These calculated values have been blurred a little, so none is exact

YF3 in Pnma, K migration by the interstitial mechanism, orthorhombic, charge +1 by approximate HSE06 => migration barrier (along [0 1 0]) 0.67 eV
BAs, interstitial Au atom with charge -1, zinc-blende by approximate HSE06 => diffusion barrier (within the (1 1 -1) plane) 1.85 eV
polar orthorhombic HfO2, F(i) with charge -1 by approximate HSE06 => diffusion barrier (along [1 0 0]) 0.35 eV
wurtzite AlN, interstitially diffusing H [+1] by approximate r2SCAN => activation energy for migration (within the (0 0 1) plane) 0.74 eV
CaF2, +3 state of In_i, fluorite-type by approximate r2SCAN (remark: r2SCAN's barrier changed by -0.52 eV from the smaller supercell to the larger, so it may not be converged in the cell's size; In r2SCAN a form with the displaced host atom further from the guest, or the host further rearranged, lies up to 0.4 eV below the lowest compact form; The lowest form's or the saddle's largest moves, in the smaller cell and then in HSE06, add up to over 0.8 Å, so HSE06's value is less sure) => activation energy for migration (in all three dimensions) 2.64 eV
Ga2O3 in C2/m, migration of interstitial beryllium, β-phase, charge +2 by approximate HSE06 => energy barrier for diffusion (excluding formation) (along [0 1 0]) 0.55 eV
TaN in P-6m2, W hopping via vacancies, WC-type, on Ta's site, paired with a vacancy of Ta by approximate r2SCAN => hopping barrier for long-range diffusion (along [0 0 1]) 4.06 eV
Y3Al5O12 in Ia-3d, S_O bound to a nearest-neighbour O vacancy in the 0 charge state, garnet by approximate r2SCAN (remark: At the highest saddle the closed shell isn't the lowest electronic state) => diffusion barrier (along [1 -1 -1]) 3.33 eV
zinc-blende GaP, -2 state of Se substituting P and migrating via a P vacancy by approximate HSE06 => rate-limiting migration barrier (in all three dimensions) 3.53 eV
SiC in P63mc, Se_Si–V_Si pair in the -2 charge state, 4H by approximate HSE06 => migration barrier (within the (0 0 1) plane) 5.44 eV
Ni, In_Ni–V_Ni complex, fcc by approximate r2SCAN => diffusion barrier (in all three dimensions) 0.71 eV
AlAs in F-43m, interstitial Ta in the +2 charge state, zinc-blende, unpaired electrons: 3 by approximate r2SCAN (remark: If the spin changes on the way, to 1 unpaired electrons, the barrier in r2SCAN could be as low as 2.27 eV; If the spin changes on the way, to 1 unpaired electrons, the barrier in HSE06 could be as low as 2.34 eV) => kinetic barrier to long-range diffusion (in all three dimensions) 2 eV
WS2 in P63/mmc, Be migration by the interstitial mechanism, bulk 2H, charge +2 by approximate r2SCAN => migration energy (within the (0 0 1) plane) 0.79 eV
WSe2 in P63/mmc, interstitial Pt atoms in charge state 0, bulk 2H by approximate r2SCAN => activation energy for migration (within the (0 0 1) plane) 1.35 eV
diamond, Ni(i) [0] by approximate HSE06 => activation energy for migration (in all three dimensions) 0.17 eV
wurtzite GaN, interstitially diffusing Ta in the +2 charge state, unpaired electrons: 1 by approximate r2SCAN => migration enthalpy (within the (0 0 1) plane) 1.34 eV
cubic BN, 0 state of diffusing O interstitials by approximate r2SCAN => migration barrier (in all three dimensions) 2.14 eV
Al2O3 in C2/m, Cl_O + V_O complex, q = +1, θ-phase by approximate r2SCAN (remark: At the highest saddle the closed shell isn't the lowest electronic state) => migration energy (along [0 1 0]) 4.51 eV
GaAs in F-43m, interstitial Cr carrying total charge +1, zinc-blende, unpaired electrons: 5 by approximate r2SCAN => rate-limiting migration barrier (in all three dimensions) 0.27 eV
Si, O_int in charge state 0, diamond-cubic by approximate r2SCAN (remark: At the highest saddle the closed shell isn't the lowest electronic state) => activation energy for migration (in all three dimensions) 2.61 eV
anatase TiO2, S substituting O and migrating via a O vacancy in the +2 charge state by approximate r2SCAN => long-range migration barrier (in all three dimensions) 1.88 eV
YOF, interstitial Zr atoms carrying total charge +4, rhombohedral by approximate r2SCAN (remark: In r2SCAN the search met a form with two or more host atoms on other elements' sites, 3.4 eV under the path's top; The lowest form's or the saddle's largest moves, in the smaller cell and then in HSE06, add up to over 0.8 Å, so HSE06's value is less sure) => migration barrier (within the (0 0 1) plane) 3.54 eV
TiC, Ru substituting Ti and migrating via a Ti vacancy, rock-salt by approximate r2SCAN (remark: The search reached its limit of time before it had tried every likely hop, so a lower path is likelier than usual; The C atoms round a vacancy of Ti can bond to each other in many ways, of which a search meets only some) => migration barrier (in all three dimensions) 5.49 eV
ZrSiO4 in I41/amd, Pt migration by the interstitial mechanism, zircon-type, charge 0 by approximate HSE06 => migration barrier (along [0 0 1]) 0.98 eV